Machine-learning estimates, not calculations

With estimated DFT-HSE06, we obtain for Te migration by the interstitial mechanism in Al2O3 in C2/m (θ-phase, charge 0) a migration barrier of 0.34 eV.

With ML-DFT-r2SCAN, we obtain for Mo migration by the interstitial mechanism in BeO in P63mc (wurtzite, charge +1) a migration barrier of 1.86 eV.

Calculations on O_i diffusion in 3C-CSi in F-43m (q = -2) with ML-estimated DFT-HSE06 yield a migration barrier of 2.53 eV.